A fitted model's guesses for known or invented materials (not calculations).

ordered K0.5Na0.5SeH [I4/m, #87] by ML-HSE => predicted direct gap Eg,dir with spin-orbit coupling included 3.7 eV
CuC6N4H6 [P2_1/c, #14] by ML-r2SCAN+rVV10 => predicted direct gap Eg,dir with spin-orbit coupling included 1.6 eV
ordered ZnSiSb1.5P0.5 [C2, #5] by ML-r2SCAN+rVV10 => predicted direct gap Eg,dir with spin-orbit coupling included 0.8 eV
Ag2MgGeO4 [Fmm2] by ML-HSE => predicted direct gap Eg,dir with spin-orbit coupling included 1.7 eV
Na2Mn2SnO6 [C2/m] by ML-r²SCAN => predicted direct gap Eg,dir with spin-orbit coupling included 1.5 eV
ordered Ba0.5Ca0.5TcO4 [P-1, #2] by ML-HSE => predicted direct gap Eg,dir with spin-orbit coupling included 1.6 eV
Cs1 Ge1 O3 Tl1 [Cmcm, #63] by ML-r²SCAN => predicted direct gap Eg,dir with spin-orbit coupling included 3.2 eV
Ca1 Cu1 O3 Y1 [P2_1/m, #11] by ML-HSE => predicted direct gap Eg,dir with spin-orbit coupling included 3.8 eV